Estimated by a model fitted to DFT

surrogate r2SCAN+rVV10 run on Ti2AlN (0001) on a Li2O (111) substrate (remark: this method failed a lab check: work of separation) finished: work of separation W_sep = 0.76 J m⁻²
surrogate r2SCAN+rVV10 run on Yb3Si5 (10-11) on an ErAs (100) substrate finished: work of separation W_sep = 1.24 J m⁻²
surrogate r2SCAN+rVV10 run on Ir2P (111) on a Li2Te (111) substrate (remark: this method failed a lab check: work of separation) finished: work of separation W_sep = 1.14 J m⁻²
surrogate r2SCAN+rVV10 run on Zr5Si3 (10-10) on an YSi (001) substrate finished: work of separation W_sep = 2.65 J m⁻²
surrogate r2SCAN+rVV10 run on Mo3B2 (110) on a CaCl2 (110) substrate (remark: this method failed a lab check: work of separation) finished: work of separation W_sep = 0.72 J m⁻²
surrogate r2SCAN+rVV10 run on CuAl (001) on a CsF (100) substrate (remark: this method failed a lab check: work of separation) finished: work of separation W_sep = 0.57 J m⁻²
surrogate r2SCAN+rVV10 run on Pd7Se2 (10-1) on a BiOBr (001) substrate (remark: this method failed a lab check: work of separation) finished: work of separation W_sep = 0.57 J m⁻²
surrogate r2SCAN+rVV10 run on Ga (100) on a TiO (20-1) substrate finished: work of separation W_sep = 1.95 J m⁻²
surrogate r2SCAN+rVV10 run on Cu2O (111) on a CaCrO4 (110) substrate finished: work of separation W_sep = 1.19 J m⁻²
surrogate r2SCAN+rVV10 run on Tl (0001) bonded to MoB (110) (remark: this method has passed no lab check, and failed one on pairs that react) finished: work of separation W_sep = 1.58 J m⁻²
surrogate r2SCAN+rVV10 run on FeCo (110) on a Sb2Se3 (101) substrate (remark: this method failed a lab check: work of separation) finished: work of separation W_sep = 2.21 J m⁻²
surrogate r2SCAN+rVV10 run on Pnma SrCO3(101) on R-3c Ga2O3(01-12) finished: work of separation W_sep = 1.06 J m⁻²
surrogate r2SCAN+rVV10 run on ErMg (110) on a Zr3AlN (010) substrate finished: work of separation W_sep = 2.83 J m⁻²
surrogate r2SCAN+rVV10 run on Na2O (110) on a Sr2B2O5 (001) substrate finished: work of separation W_sep = 1.53 J m⁻²
surrogate r2SCAN+rVV10 run on CsH (100) on a ZrS2 (0001) substrate finished: work of separation W_sep = 0.36 J m⁻²
surrogate r2SCAN+rVV10 run on CuAl2 (101) on a CaAg (001) substrate finished: work of separation W_sep = 1.93 J m⁻²